Values estimated by a neural network for possibly hypothetical materials (not simulated directly):

When ZnSnAs2 (101) on a PbSnO3 (010) [Pnma] substrate is calculated with ML-r2SCAN+rVV10 with HSE06 band edges, the CBM of ZnSnAs2 relative to PbSnO3 is -0.50 eV.
We ran ML-r2SCAN+rVV10 with HSE06 band edges on BeO (10-10) on a BaF2 (111) substrate, coincidence cell 2 and found that its CBM of BeO relative to BaF2 is 2.82 eV.
When F-43m ScNiBi(110) on F-43m BAs(110) is calculated with ML-r2SCAN+rVV10 with HSE06 band edges, the CBM of ScNiBi relative to BAs is -1.07 eV.
We ran ML-r2SCAN+rVV10 with HSE06 band edges on As2Te3 (201) on a RbCaF3 (100) substrate and found that its CBM of As2Te3 relative to RbCaF3 is -4.60 eV.
We ran ML-r2SCAN+rVV10 with HSE06 band edges on BaWO4 (001) on a ferroelectric orthorhombic ZrO2 (110) substrate and found that its CBM of BaWO4 relative to ZrO2 is -0.22 eV.
We ran ML-r2SCAN+rVV10 with HSE06 band edges on La2O2Te (101) on a Mg2Si (111) substrate and found that its CBM of La2O2Te relative to Mg2Si is 0.62 eV.
We ran ML-r2SCAN+rVV10 with HSE06 band edges on P63mc CdS(10-10) on P-62m SrAs(10-10) and found that its CBM of CdS relative to SrAs is -0.09 eV.
We ran ML-r2SCAN+rVV10 with HSE06 band edges on orthorhombic BiVO4 (010) on a WS2 (0001) substrate and found that its CBM of BiVO4 relative to WS2 is -0.57 eV.
When C2/c Nb2O5(111) on F-43m ZnS(100) is calculated with ML-r2SCAN+rVV10 with HSE06 band edges, the CBM of Nb2O5 relative to ZnS is -1.44 eV.
When CaS (100) on a CuBSe2 (101) substrate is calculated with ML-r2SCAN+rVV10 with HSE06 band edges, the CBM of CaS relative to CuBSe2 is -0.37 eV.
When FeSi2 (110) on a CaCrO4 (110) substrate, coincidence cell 3 is calculated with ML-r2SCAN+rVV10 with HSE06 band edges, the CBM of FeSi2 relative to CaCrO4 is 0.82 eV.
When R-3m Sb2Te3(0001) on P42/mnm SnO2(101), fit 3 is calculated with ML-r2SCAN+rVV10 with HSE06 band edges, the CBM of Sb2Te3 relative to SnO2 is 0.13 eV.
We ran ML-r2SCAN+rVV10 with HSE06 band edges on CuInSe2 (101) on a Ge (100) substrate, coincidence cell 2 and found that its CBM of CuInSe2 relative to Ge is -0.68 eV.
When Rb2S (111) on a Xe (111) substrate is calculated with ML-r2SCAN+rVV10 with HSE06 band edges, the CBM of Rb2S relative to Xe is 0.28 eV.
We ran ML-r2SCAN+rVV10 with HSE06 band edges on cubic GaN (110) on a ZnCr2O4 (100) substrate and found that its CBM of GaN relative to ZnCr2O4 is -0.84 eV.
We ran ML-r2SCAN+rVV10 with HSE06 band edges on Sr3As4 (110) on a SrMoO4 (001) substrate and found that its CBM of Sr3As4 relative to SrMoO4 is 0.03 eV.